ML estimates for real and hypothetical materials (not calculations).

ML-DFT (r2SCAN) predicts that an amorphous SiO2/HfO2 gate stack with TbO_x dipole layer (remark: a learned potential made the glass; this method failed a lab check; the HfO2 is largely crystalline) has a Vth change of -0.410 V.
ML-DFT (r2SCAN) gives an amorphous SiO2/HfO2 gate stack with 75% V–25% Ga oxide dipole layer (remark: a learned potential made the glass; this method failed a lab check; the HfO2 is largely crystalline) a Vth change of -0.105 V.
ML-DFT (r2SCAN) gives an amorphous SiO2/HfO2 gate stack with 75% Sr–25% La oxide dipole layer (remark: a learned potential made the glass; this method failed a lab check; the HfO2 is largely crystalline) a Vth change of -1.059 V.
ML-DFT (r2SCAN) predicts that an amorphous SiO2/HfO2 gate stack with 50% V–50% Zr oxide dipole layer (remark: a learned potential made the glass; this method failed a lab check; the HfO2 is largely crystalline) has a Vth change of -0.164 V.